Estimates for ideal, clean interfaces

Formula  Method  Remark  Work of separation [J/m²]
fcc Cu(111) on a rhombohedral NaYS₂(0001) substrate  estimated r2SCAN+rVV10  this method failed a lab check: work of separation  0.42
cubic ZrN(100) on a cubic TiIr₃(110) substrate  estimated r2SCAN+rVV10  -  3.42